Surrogate-model predictions

[ML-predicted r²SCAN+rVV10] hexagonal WC(10-10) grown on tetragonal MnIr(101): work of separation = 4.42 J/m²
[ML-predicted r²SCAN+rVV10] Pm-3m LaCd(100) on Cmc21 Cs2S3(010) (remark: this method failed a lab check: work of separation): work of separation = 2.37 J/m²
[ML-predicted r²SCAN+rVV10] SiO2(100) (I-42d) grown on tetragonal Bi2MgO6(100): work of separation = 1.73 J/m²
[ML-predicted r²SCAN+rVV10] cubic Th(100) grown on tetragonal CuGaS2(101) (remark: this method failed a lab check: work of separation): work of separation = 2.16 J/m²
[ML-predicted r²SCAN+rVV10] R-3m SrSn2As2(0001) on P63mc GaN(0001)B (remark: this method failed a lab check: work of separation): work of separation = 1.04 J/m²
[ML-predicted r²SCAN+rVV10] cubic ScS(100) grown on trigonal Ti3O(10-11): work of separation = 1.76 J/m²
[ML-predicted r²SCAN+rVV10] cubic Y2C3(110) grown on orthorhombic BaZnF4(010) (remark: this method failed a lab check: work of separation): work of separation = 1.34 J/m²
[ML-predicted r²SCAN+rVV10] tetragonal TaNi2(110) grown on tetragonal IrO2(110): work of separation = 3.92 J/m²
[ML-predicted r²SCAN+rVV10] cubic Ti3InN(100) grown on cubic BP(110) (remark: this method failed a lab check: work of separation): work of separation = 2.77 J/m²
[ML-predicted r²SCAN+rVV10] cubic ScPd3(110) grown on cubic Mo3Ga(110): work of separation = 4.46 J/m²
[ML-predicted r²SCAN+rVV10] cubic VN(100) grown on cubic KBr(100) (remark: this method failed a lab check: work of separation): work of separation = 0.35 J/m²
[ML-predicted r²SCAN+rVV10] tetragonal SrHCl(001) grown on orthorhombic FeAs2(101): work of separation = 0.45 J/m²
[ML-predicted r²SCAN+rVV10] P63/mmc Be(10-10) on F-43m GaSb(111)A (remark: this method failed a lab check: work of separation): work of separation = 1.6 J/m²
[ML-predicted r²SCAN+rVV10] C2/c CaAl4O7(110) on P-3m1 CaI2(0001): work of separation = 0.27 J/m²
[ML-predicted r²SCAN+rVV10] cubic VIr3(110) grown on cubic ScPt3(100): work of separation = 4.99 J/m²
[ML-predicted r²SCAN+rVV10] cubic Ir(110) grown on rhombohedral CaSnF6(01-12) (remark: this method failed a lab check: work of separation): work of separation = 0.69 J/m²